# Output of a DFT surrogate (not simulated directly)

## GaIn4Sr (Cmcm)
ML-r2SCAN results
bulk modulus K: 42.3 GPa

## film of tetragonal WSi2(001) on triclinic Ca2V2O7(001)
ML-r2SCAN+rVV10 with HSE06 band edges results
remark: this method failed a lab check
Schottky barrier to the conduction band: 0.60 eV

## Ge3O8Zr (Immm), interstitial oxygen (O(i))
ML-HSE06 results
remark: further charges may be stable
trap level Et − Ev (1+/0): 0.86 eV

## film of monoclinic MoO2(10-1) on rhombohedral TeO3(0001)
ML-r2SCAN+rVV10 with HSE06 band edges results
remark: this method failed a lab check
Schottky barrier to the conduction band: -0.11 eV

## amorphous 49.7SiO2-39.8BaO-10.5Al2O3 (mol%)
an ML model of a learned potential results
density: 3.62 g/cm^3

## Cl10Er6Pd (P-1)
ML-r2SCAN+rVV10 results
mh*: 1.15 m0

## C2CaRu2 (C2/m)
ML-r2SCAN results
rigidity modulus: 61 GPa

## film of tetragonal MgF2(100) on hexagonal PbI2(0001) [4H polytype]
ML-r2SCAN+rVV10 with HSE06 band edges results
ΔEv (MgF2 relative to PbI2): -4.97 eV

## BaSeO3 (Pnma)
ML-r2SCAN results
mh*: 3.3 m0

## SrRh6W4 (P6/mmm)
ML-r2SCAN results
bulk modulus K: 227 GPa

## amorphous 32.5Al2O3-38.4SiO2-29.1SrO (mol%)
ML-r2SCAN results
remark: a learned potential made the glass
formation energy: -3.15 eV per atom

## a-As14Sb9Ge2S75
an ML model of a learned potential results
density: 2.83 g/cm^3

## Al3Ca2Pd4Sn3 (Pmn2_1)
ML-r2SCAN results
E_f: -0.70 eV per atom

## La3N6NdO5Si4(201) slab (P2_13), from the bulk band edges
ML-r2SCAN results
remark: 4f levels left out
E_vac − E_VBM: 5.11 eV

## Ir3LaSi20Sr3 (Pm-3n)
ML-r2SCAN results
rigidity modulus: 41.3 GPa

## Bi2Ca4Mg2O13Pd(100) slab (P2_1/c)
ML-r2SCAN results
E_vac − E_VBM: 5.79 eV